Machine-learning estimates, not calculations

Pm-3m ZrRh3(100) on P63mc InN(10-10) by estimated r2SCAN+rVV10 (remark: this method failed a lab check: work of separation) → work of separation (WoS) 2.96 J m-2